amorphous La59Ta41 oxide by ML-r²SCAN+rVV10 (remark: a learned potential made the glass) => Young's modulus 85 GPa
a-B<sub>0.929</sub>N<sub>0.071</sub>:H (30 at.% H, 1.470 g/cc) by ML-r²SCAN+rVV10 (remark: a learned potential made the glass) => Young's modulus 80 GPa
amorphous W82Hf14Si4 by ML-DFT-r2SCAN (remark: a learned potential made the glass; the modulus is about 15% above a fully relaxed glass's) => Young's modulus 196 GPa
amorphous silicon lithium oxide (Si<sub>0.6</sub>Li<sub>0.4</sub>O<sub>1.4</sub>) by ML-r²SCAN+rVV10 (remark: a learned potential made the glass) => Young's modulus 67 GPa
amorphous titanium barium oxide (Ti<sub>0.68</sub>Ba<sub>0.32</sub>O<sub>1.68</sub>) by ML-r²SCAN+rVV10 (remark: a learned potential made the glass) => Young's modulus 76 GPa
amorphous silicon aluminum magnesium oxide (Si<sub>0.5</sub>Al<sub>0.37</sub>Mg<sub>0.13</sub>O<sub>1.685</sub>) by ML-r²SCAN+rVV10 (remark: a learned potential made the glass) => Young's modulus 92 GPa
a-Hf<sub>18.6</sub>Zr<sub>10.6</sub>Mg<sub>7.3</sub>O<sub>59</sub>N<sub>4.4</sub> by ML-r²SCAN+rVV10 (remark: a learned potential made the glass) => Young's modulus 144 GPa
amorphous tungsten titanium oxide (W<sub>0.52</sub>Ti<sub>0.48</sub>O<sub>2.52</sub>) by ML-r²SCAN+rVV10 (remark: a learned potential made the glass) => Young's modulus 56 GPa
amorphous SiBC:H (37 at.% Si, 18 at.% B, 5 at.% C and 40 at.% H, 1.872 g/cm3) by ML-r²SCAN+rVV10 (remark: a learned potential made the glass) => Young's modulus 69 GPa
a-Zr-Y-O (cation ratio Zr:Y = 86:14) by ML-r²SCAN+rVV10 (remark: a learned potential made the glass) => Young's modulus 138 GPa
amorphous boron aluminum hafnium oxide (B<sub>0.48</sub>Al<sub>0.28</sub>Hf<sub>0.24</sub>O<sub>1.62</sub>) by ML-r²SCAN+rVV10 (remark: a learned potential made the glass) => Young's modulus 93 GPa
a-Ga-Ge-O (cation ratio Ga:Ge = 78:22) by ML-r²SCAN+rVV10 (remark: a learned potential made the glass) => Young's modulus 104 GPa
a-(Zr<sub>0.51</sub>Te<sub>0.49</sub>)O<sub>2</sub> by ML-r²SCAN+rVV10 (remark: a learned potential made the glass) => Young's modulus 68 GPa
a-Sb-As-Se (32 at.% As and 31 at.% Se, balance Sb) by ML-r²SCAN+rVV10 (remark: a learned potential made the glass) => Young's modulus 25 GPa
a-Se-Si-As (21 at.% Si and 5 at.% As, balance Se) by ML-r²SCAN+rVV10 (remark: a learned potential made the glass) => Young's modulus 12 GPa
a-Hf<sub>32.2</sub>Sr<sub>4.4</sub>O<sub>52.6</sub>N<sub>10.8</sub> by ML-r²SCAN+rVV10 (remark: a learned potential made the glass) => Young's modulus 137 GPa
a-(Zr<sub>0.66</sub>Ti<sub>0.23</sub>Si<sub>0.11</sub>)O<sub>2</sub> by ML-r²SCAN+rVV10 (remark: a learned potential made the glass) => Young's modulus 128 GPa
amorphous niobium tin phosphorus oxide (Nb<sub>0.44</sub>Sn<sub>0.41</sub>P<sub>0.15</sub>O<sub>2.295</sub>) by ML-r²SCAN+rVV10 (remark: a learned potential made the glass) => Young's modulus 80 GPa
a-P-Si-C (32 at.% Si and 9 at.% C, balance P, 3.114 g/cc) by ML-r²SCAN+rVV10 (remark: a learned potential made the glass) => Young's modulus 171 GPa
amorphous Ir78Y22 oxide by ML-r²SCAN+rVV10 (remark: a learned potential made the glass) => Young's modulus 91 GPa
a-Si<sub>0.051</sub>C<sub>0.949</sub>:H (41 at.% H, 2.568 g/cc) by ML-r²SCAN+rVV10 (remark: a learned potential made the glass) => Young's modulus 368 GPa
amorphous C52H48 at 1.536 g/cm³ by ML-r²SCAN+rVV10 (remark: a learned potential made the glass) => Young's modulus 59 GPa
a-Si<sub>27.6</sub>Mg<sub>6.4</sub>Al<sub>3.2</sub>B<sub>2.8</sub>O<sub>38.4</sub>N<sub>21.6</sub> by ML-r²SCAN+rVV10 (remark: a learned potential made the glass) => Young's modulus 129 GPa
amorphous silicon boron lanthanum phosphorus oxide (Si<sub>0.51</sub>B<sub>0.28</sub>La<sub>0.11</sub>P<sub>0.1</sub>O<sub>1.855</sub>) by ML-r²SCAN+rVV10 (remark: a learned potential made the glass) => Young's modulus 51 GPa
amorphous Ti71Si24Ca5 oxide by ML-r²SCAN+rVV10 (remark: a learned potential made the glass) => Young's modulus 98 GPa
amorphous Nb59Sn41 oxide by ML-r²SCAN+rVV10 (remark: a learned potential made the glass) => Young's modulus 89 GPa
amorphous As40Ge21In8Se31 by ML-r²SCAN+rVV10 (remark: a learned potential made the glass) => Young's modulus 31 GPa
amorphous Cu43Co23Ga17Ta17 oxide by ML-r²SCAN+rVV10 (remark: a learned potential made the glass) => Young's modulus 89 GPa
amorphous P67La23Zr10 oxide by ML-r²SCAN+rVV10 (remark: a learned potential made the glass) => Young's modulus 57 GPa
amorphous Al96Zn4 oxide by ML-r²SCAN+rVV10 (remark: a learned potential made the glass) => Young's modulus 161 GPa
amorphous Si56B35Co9 oxide by ML-r²SCAN+rVV10 (remark: a learned potential made the glass) => Young's modulus 47 GPa
amorphous silicon titanium lanthanum oxide (Si<sub>0.52</sub>Ti<sub>0.29</sub>La<sub>0.19</sub>O<sub>1.905</sub>) by ML-r²SCAN+rVV10 (remark: a learned potential made the glass) => Young's modulus 77 GPa